formula; space group; case; method; remark; result
B-Co-Zr-Fe glass (28 at.% Co, 21 at.% Zr and 18 at.% Fe, balance B); -; -; ML-DFT (r2SCAN); a learned potential made the glass; mass per unit volume 7.12 g/cm3
MnScInSe3; P21/m; (100) surface; ML-r2SCAN+rVV10; -; surface energy 0.25 J/m^2
YNaFr₂Cl₆; Fm3̄m; point defect Yᵢ; ML-r2SCAN+rVV10 with HSE06 band edges; further charges may be stable; ε(+/0) − E_v 5.33 eV
ZnRh₂Ni₂; C2/m; -; ML-DFT (r2SCAN); -; plasma frequency 3.88 eV
Ga/c-BN(110) stack; -; -; ML-DFT (r2SCAN); -; areal energy density of the interface 3.46 J/m^2
scandium (Sc); Fd3̄m; Nb in dilute solid solution; ML-DFT (r2SCAN); -; enthalpy of dissolution of the solute from its elemental form 0.75 eV
Ga₃O₇P; R3m; point defect N_O; ML-r2SCAN with HSE06 band edges; further charges may be stable; ε(0/−) − E_v 1.97 eV
Ni-B-Fe glass (8 at.% B and 3 at.% Fe, balance Ni); -; -; ML-DFT (r2SCAN); "a learned potential made the glass; the modulus is about 15% above a fully relaxed glass's"; Young's modulus 127 GPa
EuB₃O₆; P2₁/c; point defect Si_B; ML-r2SCAN with HSE06 band edges; further charges may be stable; ε(+/0) − E_v 2.73 eV
ZnRe on amorphous SiO2; -; -; ML-DFT (r2SCAN); "a learned potential made the glass; this method failed a lab check"; effective metal work function 3.92 eV
Te-Sb glass (38 at.% Sb, balance Te); -; -; an ML model of a learned potential; -; density (d) 6.05 g/cm3
InZn₂RbS₄; I222; -; ML-r2SCAN+rVV10; -; effective mass of electrons 0.28 m_0